Estimated by a model fitted to DFT

crystal & functional & remark & work of separation per unit area [J m⁻²] \\
\hline
Mg(0001) on Au(110) & estimated r2SCAN+rVV10 & - & 2.58 \\
HfGe$_{2}$(010) on ThGe(100) & estimated r2SCAN+rVV10 & - & 2.04 \\
Fm-3m Al(110) on R-3c Ni3C(01-12) & estimated r2SCAN+rVV10 & - & 4.26 \\
FeAl$_{3}$Si$_{2}$(001) on VB(010) & estimated r2SCAN+rVV10 & - & 4.68 \\
P63/mmc Mg(10-10) on R-3m Y2C(0001) & estimated r2SCAN+rVV10 & - & 1.73 \\
PbSe(100) on LaP(100) & estimated r2SCAN+rVV10 & - & 1.31 \\
TaGe$_{2}$(0001) on hexagonal C(0001) & estimated r2SCAN+rVV10 & - & 0.74 \\
P42/mnm SnO2(101) on F-43m CuCl(110) & estimated r2SCAN+rVV10 & - & 0.93 \\
Ba$_{3}$In$_{2}$O$_{6}$(001) on AuI(001) & estimated r2SCAN+rVV10 & - & 0.35 \\
Mg(0001) on Ca$_{4}$As$_{2}$O(101) & estimated r2SCAN+rVV10 & this method failed a lab check: work of separation & 0.83 \\
TaAs(103) on PtCoO$_{2}$(01-12) & estimated r2SCAN+rVV10 & - & 1.59 \\
PrMg$_{2}$(111) on ThN(111) & estimated r2SCAN+rVV10 & - & 2.45 \\